an ML model of a dielectric-dependent hybrid+SOC predicts that SrZrO3/Y0.5Bi0.5Sc0.25Lu0.75O3 on Ba0.5Pb0.5TiO3(001) (remark: this method failed a lab check) has a ΔE$_{v}$ (SrZrO$_{3}$ relative to Y$_{0.5}$Bi$_{0.5}$Sc$_{0.25}$Lu$_{0.75}$O$_{3}$) of -1.6 eV.

ML-r2SCAN with HSE06 band edges predicts that La on Ag's site in LaAgTeO (P21/c) (remark: further charges may be stable) has a charge-state transition level (+/0) referenced to the VBM of 1.5 eV.

ML-DFT (r2SCAN) gives ScPd$_{4}$Pt (Cmmm) a formation energy per atom of -0.6 eV/atom.

ML-r2SCAN+U gives CoYS$_{3}$ (R$\bar{3}$c) (300 K) a lattice contribution to thermal conductivity in the isotopically pure limit of 3 W/mK.

an ML model of a dielectric-dependent hybrid+SOC predicts that the β-Al$_{0.75}$In$_{0.25}$GaO$_{3}$/β-Al$_{0.75}$In$_{0.5}$Ga$_{0.75}$O$_{3}$ interface, strained to β-Ga$_{2}$O$_{3}$ (010) (remark: this method failed a lab check) has a ΔE$_{c}$ (β-Al$_{0.75}$In$_{0.5}$Ga$_{0.75}$O$_{3}$ relative to β-Al$_{0.75}$In$_{0.25}$GaO$_{3}$) of -0.6 eV.

ML-DFT (r2SCAN) predicts that C$_{11}$H$_{14}$ClNO (P$\bar{1}$) has a total (electronic + ionic) dielectric constant of 3.9.

ML-hybrid DFT (HSE06) predicts that ordered K0.875Rb0.125NaPoCl6 (P3m1, no. 156) has an estimated VBM–CBM gap of 3.8 eV.

ML-r2SCAN+rVV10 with HSE06 band edges predicts that the P$_\text{Se}$ defect in Bi$_{2}$Se$_{2}$S (R3m) (at the allowed chemical potentials that minimize its formation energy) (remark: further charges may be stable) has a defect formation enthalpy with the Fermi energy at midgap of 0.9 eV.

ML-hybrid DFT (HSE06) predicts that the V$_\text{Rb}$ defect in Rb$_{2}$Zn$_{2}$ThSeS$_{4}$ (P4/mmm) (remark: further charges may be stable) has a charge-state transition level (0/-) referenced to the VBM of 0.2 eV.

ML-DFT (r2SCAN) gives LaMgZnNbN$_{4}$ (I$\bar{4}$) a bulk elastic modulus of 123 GPa.

ML-r2SCAN+rVV10 with HSE06 band edges predicts that the V$_\text{Al}$ defect in AgMg$_{2}$AlTe$_{4}$ (I$\bar{4}$2m) (at the allowed chemical potentials that minimize its formation energy) (remark: further charges may be stable) has a defect formation enthalpy with the Fermi energy at midgap of 1.9 eV.

ML-hybrid DFT (HSE06) gives ordered Ge$_{0.1}$Si$_{0.9}$ (P$\bar{4}$) an electronic part of the relative permittivity (ε$_{el}$) of 11.

ML-r2SCAN+rVV10 predicts that the CoAl(110)/MgAl$_{2}$O$_{4}$(001) (spinel structure) interface (remark: this method failed a lab check) has a work of separation (WoS) of 0.7 J/m2.

ML-DFT (r2SCAN) gives Pb$_{2}$InPaS$_{6}$ (P2$_{1}$/c) a total (electronic + ionic) dielectric constant of 45.

ML-r2SCAN+rVV10 gives the AuIn$_{2}$(111)/monolayer GaS contact an unrelaxed separation energy per unit area of 0.3 J/m2.

ML-r2SCAN+rVV10 predicts that amorphous Nb52Ba34Bi8Al6 oxide (remark: a learned potential made the glass) has a ρ of 5.1 g cm⁻³.